Predictions of a model fitted to DFT for known or invented materials.

[ML-r²SCAN] barium nickel copper nitride (Ba₂Ni₂CuN₂) in Cmce, orthorhombic: ΔHf = -0.45 eV atom⁻¹
[ML-HSE06] ZnInGaTe₂S₂ in P1, triclinic: ε∞ = 6.89
[ML-r2SCAN with HSE06 band edges] SrGe/GaAs(110) (remark: this method failed a lab check): n-type barrier height = 0.51 eV
[ML-r2SCAN with HSE06 band edges] Ti₂Cu₃/Si(001) (remark: this method failed a lab check): n-type barrier height = 0.34 eV